Estimated by a model fitted to DFT

{"formula": "rutile SnO2", "sg": "P4_2/mnm, no. 136", "case": "Li_i–Hf_Sn pair", "xc": "ML-predicted HSE06", "complex binding energy (Hf_Sn[0] + Li_i[1+] ⇌ (Hf_Sn–Li_i)[1+], energy cost of separating the pair) [eV]": 0.1}
{"formula": "4H-SiC", "sg": "P63mc", "case": "Sc on Si's site next to interstitial Mn", "xc": "ML-HSE06", "remark": "shallow levels aren't counted", "charge-state transition level (1+/0) referenced to the VBM [eV]": 1.65}
{"formula": "ordered Hf0.5Zr0.5O2", "sg": "Pc, no. 7", "case": "P_O–Mg_Hf pair, an ordered alloy", "xc": "surrogate HSE06", "remark": "shallow levels aren't counted", "charge-state transition level (1−/3−) referenced to the VBM [eV]": 3.24}
{"formula": "hexagonal GaN", "case": "Mn_i–As_N pair", "xc": "ML-estimated HSE06", "complex binding energy (As_N[0] + Mn_i[1+] ⇌ (As_N–Mn_i)[1+], energy cost of separating the pair) [eV]": 0.37}
{"formula": "monoclinic HfO2", "sg": "P21/c", "case": "Fe on Hf's site next to interstitial C", "xc": "surrogate HSE06", "complex binding energy (neutral pair from neutral constituents, energy cost of separating the pair) [eV]": 3.86}
{"formula": "hexagonal La2O3", "sg": "P-3m1, no. 164", "case": "lanthanum-vacancy-assisted migration of lanthanum-site carbon, q=-2", "xc": "estimated r2SCAN", "migration barrier [eV]": 1.97}
{"formula": "θ-Al2O3", "sg": "C2/m, no. 12", "case": "Ge_i migration, q=-2", "xc": "ML-predicted HSE06", "migration barrier [eV]": 0.67}
{"formula": "beta-Ga2O3", "sg": "C2/m", "case": "Ti on Ga's site next to interstitial H", "xc": "ML-HSE06", "complex binding energy (Fermi level at the host's own trapped hole's level, energy cost of separating the pair) [eV]": -0.39}